A machine-learned model estimated all of the following values to approximate the stated functional; they are not calculations or measurements. Some random noise has been added.

The impurity-modified work of separation for SrF<sub>2</sub>(110) coated with Ru(0001), with 1.2e15 nitrogen atoms per square centimetre at the boundary (remark: not checked against measurements), according to ML-predicted r2SCAN meta-GGA, is 0.01 J m⁻².
For a system consisting of interstitial S neighboring interstitial C in monoclinic zirconium(IV) oxide, the ML-predicted HSE06 hybrid DFT binding energy (positive if they attract) (between neutral defects) is about 1.25 eV.
Result for selenium at a site normally held by Si at the interface between HfOs and Si(110) (remark: an idealized interface), ML-predicted r2SCAN meta-GGA level, segregation energy (best interface site versus semiconductor bulk, negative values favour pile-up): about -1.79 eV.
In the ML-predicted HSE06 hybrid DFT description of Si-I containing sulfur at an interstitial site attached to the dopant-decorated vacancy Zn4V (remark: all defects neutral), the stepwise interstitial binding energy is about 4.5 eV.
The ML-predicted HSE06 hybrid DFT prediction for the total association energy (energy released when the vacancy and all dopants come together, all species neutral) of a dopant-vacancy complex of composition SiMg3V in diamond-cubic germanium is 3.9 eV.
For the LaSi<sub>2</sub>/SiGe(110) heterointerface hosting the Na_i defect (remark: an idealized interface), ML-predicted r2SCAN meta-GGA gives the interfacial dopant segregation energy as -2.04 eV.
Q: What is the ML-predicted r2SCAN meta-GGA best-site segregation energy (interface minus semiconductor interior) for the tin-on-Si substitution at the buried interface of Zn-covered Si(111) (remark: an idealized interface)? A: -0.47 eV.
Our ML-predicted r2SCAN meta-GGA estimate of the relaxed adhesion energy (work per area to split the interface, minimized over which surface keeps the impurity) for an interface holding 6.2e14 atoms/cm² of carbon between Rh(111) and MoN(10-11) (remark: not checked against measurements) is 2.6 J m⁻².
Estimated stepwise interstitial binding energy for the Ni_i defect bound to a vacancy decorated with one S on adjacent substitutional sites in diamond-cubic Ge (remark: all defects neutral) (ML-predicted HSE06 hybrid DFT): 3.0 eV.
